Crystal  Space group  Theory  ρ(300 K) [uOhm cm]
Ni2Nb7TiGe2  Fm-3m, #225  ML-r2SCAN meta-GGA  160